crystal & functional & W$_{ad}$ (unrelaxed) [J/m^2] \\
\hline
monolayer SnSe on Cu3Au(111) & ML-r²SCAN+rVV10 & 1.0 \\
Ag(111)–monolayer HfS$_2$ interface & ML-r²SCAN+rVV10 & 0.7 \\
NbN(100)–monolayer antimonene interface & ML-r²SCAN+rVV10 & 1.4 \\
TiN(100)–monolayer GaTe interface & ML-r²SCAN+rVV10 & 0.5 \\
Mo(100)–monolayer HfS$_2$ interface & ML-r²SCAN+rVV10 & 2.7 \\
TiC(100)–monolayer MoS$_2$ interface & ML-r²SCAN+rVV10 & 0.5 \\
As(01-12)–monolayer ZrS$_2$ interface & ML-r²SCAN+rVV10 & 0.4 \\
AuAl$_2$(111)–monolayer TiS$_3$ interface & ML-r²SCAN+rVV10 & 1.7 \\